At the ML-r2SCAN+rVV10 level, Cs2SrCl4 (I4/mmm) (remark: without LO-TO splitting) shows a highest zone-center phonon of 243 cm⁻¹.
According to ML-r2SCAN+rVV10, SrCa14Te15 (Immm) (remark: without LO-TO splitting) has a highest zone-center phonon of 209 cm⁻¹.